# Values estimated by a neural network for real and hypothetical materials

With ML-r2SCAN+rVV10, we obtain for SbClF8 (space group P-1) a SOC-corrected formation energy of -1.84 eV per atom.

Calculations on CdO₆PtTe (space group P-31c) with ML-r2SCAN meta-GGA yield a SOC-corrected formation energy of -1.04 eV per atom.

Calculations on Ag₂CuLa₆ (space group Pmc2₁) with ML-r2SCAN meta-GGA yield a SOC-corrected formation energy of -0.14 eV per atom.

Calculations on Au₅Ta (space group P4/mmm) with ML-r2SCAN meta-GGA yield a SOC-corrected formation energy of -0.05 eV per atom.